* triclinic K2BaAlGa3Te8 (P-1): ML-r2SCAN+rVV10 m_e* 0.54 m0
* tetragonal AgGaCl4 (silver tetrachlorogallate) (I-4): ML-r2SCAN+rVV10 m_e* 0.48 m0